Output of a DFT surrogate for real and hypothetical materials.

melt-quenched amorphous Sb0.1Se0.78S0.12 was studied in ML-DFT-r2SCAN (remark: a learned potential made the glass), where its dielectric constant κ (static) equals 10.6.

Within ML-DFT-r2SCAN, a crystalline HfTaC2/a-ZrO2 stack, with 7 interfacial O atoms per nm² (remark: a learned potential made the glass; this method failed a lab check) is found to have an effective work function (EWF) of 3.57 eV.